Read every value below as a machine-learned estimate of what the stated method would give, not as a calculation or measurement. Some random noise has been added.

Estimated binding energy of the added interstitial for the vacancy-dopant cluster S4V in diamond cubic Si (Fd-3m) with one lithium atom in an interstitial position attached (remark: all defects neutral) (ML-HSE06): 1.3 eV.
ML-HSE06 | a complex of Si-site Nb and Ge-site Fe (NbSi–FeGe) in zinc-blende SiGe (alloy in an ordered configuration) | binding energy (energy cost of separating the pair) for neutral pair from neutral constituents | 2.44 eV
In this work, the binding energy E_b (neutral defects, positive if bound) for the (Cr_{Si}–Ag_{i}) defect complex in zinc-blende SiGe (F-43m, compositionally ordered alloy) at the ML-HSE06 level is 2.7 eV.
Going by ML-HSE06, the vacancy-dopant cluster binding energy (amount by which the neutral cluster lies below all its isolated neutral parts) for the vacancy-dopant cluster Sb2AsV in Si should be 4.9 eV.
The entry for substitutional selenium on the germanium site paired with the chromium interstitial in zinc-blende Si₀.₅Ge₀.₅ (ordered mixed crystal) records the ML-HSE06 binding energy (positive if they attract) (between neutral defects) as 0.5 eV.
As for a H–Te defect pair (H_Ge–Te_Ge) in α-Ge, the E_b (neutral defects, energy cost of separating the pair) with ML-HSE06 comes out at about 2.16 eV.
We consider a nearest-neighbor Ti_Ge–Au_i pair in germanium, for which the ML-HSE06 complex binding energy for neutral defects (energy released on pairing) is 2.4 eV.
ML-HSE06 predicts the trapping energy (energy released when the neutral cluster binds one more neutral interstitial) for silver at an interstitial site added to a single In4V defect in diamond-cubic Ge (Fd-3m) to be about 1.7 eV.
Based on ML-HSE06, the full dissociation energy (cost of separating the cluster into a vacancy and individual dopants, all neutral) for the B2BiV complex in α-germanium is estimated at about 2.0 eV.
Applied to the In4V cluster in Si after capturing an extra copper atom between lattice sites, ML-HSE06 gives the interstitial binding energy (relative to the existing neutral cluster and a distant neutral interstitial, positive if bound) as about 1.5 eV.
ML-HSE06 predicts the binding energy Eb (energy cost of separating the pair) for neutral pair from neutral constituents for a complex of the Pt interstitial and Mg on a lattice site in diamond-cubic Ge (#227) to be about 1.7 eV.
